# Machine-learning estimates for known or invented materials (not simulated directly)

[ML-r²SCAN] monoclinic AlSnRuAu (C2/c): B0 = 143 GPa